Calculated results with some random noise added

With approximate DFT-HSE06, we obtain for La_Al–Cl_O in corundum (Al₂O₃) (remark: Cl_O–La_Al(-1) has rearranged away from the named sites; the host may rearrange around Cl_O–La_Al(-1)) a trap depth E_c − E_t (+/-) of 0.28 eV.